# Machine-learning estimates for materials that may not exist (not calculations)

Ti6V4In3Au10Se2 in P-3m1 was studied in ML-DFT (r2SCAN), where its estimated electronic band gap equals 0.00 eV.